Estimated by a model fitted to DFT

R-3m Bi3Se4(0001) on P63mc ZnS(10-10) [4H polytype] by estimated r2SCAN+rVV10 (remark: this method failed a lab check: work of separation) => ideal work of separation (W_sep) 0.24 J/m²
Pnma ZrGe (001)/Ibam Ba2ZnSb2 (110) stack by estimated r2SCAN+rVV10 (remark: this method failed a lab check: work of separation) => ideal work of separation (W_sep) 0.97 J/m²
F-43m TbNiSb (110)/Fm-3m Cs2GeF6 (110) stack by estimated r2SCAN+rVV10 => ideal work of separation (W_sep) 0.83 J/m²
Fm-3m ZrC (100)/I4/mcm TiSb2 (101) stack by estimated r2SCAN+rVV10 => ideal work of separation (W_sep) 1.78 J/m²
Pmmn Cu3Ge (001)/Fm-3m Au (100) stack by estimated r2SCAN+rVV10 => ideal work of separation (W_sep) 2.31 J/m²
R-3c ZnCO3 (10-14)/R-3m NaInS2 (10-11) stack by estimated r2SCAN+rVV10 => ideal work of separation (W_sep) 0.43 J/m²
I41/amd ScVO4 (101)/Pbca ZnAs (001) stack by estimated r2SCAN+rVV10 => ideal work of separation (W_sep) 0.63 J/m²
Pbam Ru5Si3 (100)/P4/mmm CuAu (110) stack by estimated r2SCAN+rVV10 => ideal work of separation (W_sep) 3.21 J/m²
R-3m Bi4Se3 (0001)/P63/mmc Nb4AlC3 (0001) stack by estimated r2SCAN+rVV10 => ideal work of separation (W_sep) 2.61 J/m²
Al (111) on top of WO3 (−101) by estimated r2SCAN+rVV10 (remark: this method failed a lab check: a work of adhesion's change between two substrates) => separation work 1.18 J/m²
Cmcm Nb2B3(010) on P42/nmc Nb4O5(100) by estimated r2SCAN+rVV10 => ideal work of separation (W_sep) 4.39 J/m²
Immm CsS (010)/Fm-3m Na2S (111) stack by estimated r2SCAN+rVV10 => ideal work of separation (W_sep) 0.2 J/m²
Sr (001) on top of NbSi2 (0001) by estimated r2SCAN+rVV10 (remark: this method has passed no lab check, and failed one on pairs that react) => separation work 1.76 J/m²
I4/mmm Pt2Si (101)/Pm-3m ThRh3 (100) stack by estimated r2SCAN+rVV10 => ideal work of separation (W_sep) 3.76 J/m²
P-6m2 WC(10-10) on Fm-3m Al(110) by estimated r2SCAN+rVV10 => ideal work of separation (W_sep) 3.63 J/m²
C2/m NbTe2(20-1) on Cmc21 Zn2PN3(100) by estimated r2SCAN+rVV10 (remark: this method failed a lab check: work of separation) => ideal work of separation (W_sep) 0.47 J/m²
P-3m1 Pr2O2S (01-11)/Pnnm In4Se3 (100) stack by estimated r2SCAN+rVV10 => ideal work of separation (W_sep) 0.73 J/m²
Fm-3m Au(111) on Fm-3m BaO(100) by estimated r2SCAN+rVV10 (remark: this method failed a lab check: work of separation) => ideal work of separation (W_sep) 0.75 J/m²
P63/mmc MoSe2(0001) on P-3m1 Pd3P2S8(0001) by estimated r2SCAN+rVV10 => ideal work of separation (W_sep) 0.13 J/m²
Pm-3n Mo3Si (100)/R-3c IrF3 (10-14) stack by estimated r2SCAN+rVV10 (remark: this method failed a lab check: work of separation) => ideal work of separation (W_sep) 4.19 J/m²
P21/c MoO2(100) on Pm-3m TlBr(110) by estimated r2SCAN+rVV10 (remark: this method failed a lab check: work of separation) => ideal work of separation (W_sep) 0.69 J/m²
P63/mmc Ti2GaC (0001)/R3c BiFeO3 (11-20) stack by estimated r2SCAN+rVV10 (remark: this method failed a lab check: work of separation) => ideal work of separation (W_sep) 4.77 J/m²
P-6m2 WC (10-11)/P63/mmc La (0001) stack by estimated r2SCAN+rVV10 => ideal work of separation (W_sep) 3.18 J/m²
Pm-3m Pd3Sn (100)/Pm-3m SrTl (100) stack by estimated r2SCAN+rVV10 => ideal work of separation (W_sep) 3.02 J/m²